# Learned estimates of DFT results (not simulated directly)

Task: estimate the ML-r²SCAN+rVV10 with HSE06 band edges result for monolayer Bi2Te3 on Sb(0001) (remark: this method failed a lab check).
Answer: n-type Schottky barrier height -0.66 eV

Q: What does ML-r²SCAN with HSE06's shift give for amorphous Si35As5Se60 (remark: a learned potential made the glass; this method failed a lab check)?
A: The estimated band gap energy by the Tauc method is 2.43 eV.